Learned estimates of DFT results for possibly hypothetical materials (not calculations).

- amorphous Al–Zr–Hf–Te–O (16.6 at.% Al, 10.1 at.% Zr, 7.2 at.% Hf, 2.2 at.% Te and 63.9 at.% O): ML-r²SCAN+rVV10 (remark: a learned potential made the glass) E-modulus 139 GPa
- Sr₆P₂NS in P2₁/c, no. 14, (101̄) face: ML-BEEF-vdW, on RPBE's structures O adsorption energy (BEEF-vdW) -2.17 eV
- ZrTi in contact with a-SiO₂: ML-r2SCAN (remark: a learned potential made the glass; this method failed a lab check) eWF 3.67 eV
- Au₄MnTi in P4/mmm, no. 123, (001) face: ML-RPBE ΔE_O (RPBE) 1.78 eV
- SnHgAg₂TeS₃ in P1, no. 1, (101) face: ML-r2SCAN valence band maximum below the vacuum level 5.64 eV
- amorphous Mg56Si36Ti8 oxide: ML-r²SCAN with HSE06's shift (remark: a learned potential made the glass; this method failed a lab check) estimated Tauc gap 4.58 eV
- InAs (110) covered by Cu (111): ML-r²SCAN+rVV10 with HSE06 band edges (remark: this method failed a lab check) ΦBn -0.42 eV
- BiSb3Se6 in Pmc21, Li on Se's site: ML-DD-RSH-CAM (remark: further charges may be stable) acceptor ionization energy (0/-1) 0.87 eV
- 3C-SiC (001)–YRh interface: ML-r²SCAN with HSE06 band edges (remark: this method failed a lab check) ΦBn 0.52 eV
- Sr3CoGe2 in Pnma: ML-r2SCAN enthalpy of formation -0.44 eV atom⁻¹
- GaN covered by a-Zr₀.₇Al₀.₃O₁.₃₅N₀.₃₄: ML-r²SCAN with hybrid band edges (remark: a learned potential made the glass; this method failed a lab check) electron injection barrier 1.10 eV
- ReK₃ClF₆ in P4/mbm, no. 127, Cl_Re + Re_Cl antisite pair, charge: 0: ML-r2SCAN formation energy of a close antisite pair 6.75 eV